# Predictions of a model fitted to DFT for possibly hypothetical materials (not calculations)

Q: What does ML-r2SCAN with HSE06's shift give for amorphous Hf82Al10Mg8 oxynitride with 28% N (remark: a learned potential made the glass; this method failed a lab check)?
A: The estimated optical band gap Eg from the Tauc plot is 3.80 eV.

Task: estimate the ML-r2SCAN with HSE06's shift result for a-Ge15Si36Se49 (at.%) (remark: a learned potential made the glass; this method failed a lab check).
Answer: estimated optical band gap Eg from the Tauc plot 1.57 eV